Estimated by a model fitted to DFT

| Formula | Space group | Case | Method | Remark | Result |
|---|---|---|---|---|---|
| alpha-Al2O3 | R-3c | P on O's site next to Zr on Al's site | ML-predicted HSE06 | shallow levels aren't counted | (6+/5+) CTL above the VBM 0.33 eV |
| wurtzite GaN | P63mc | Ge on Ga's site next to interstitial vanadium (V, which isn't a vacancy) | ML-HSE06 | - | binding energy (neutral pair from neutral constituents, positive = bound) 0.31 eV |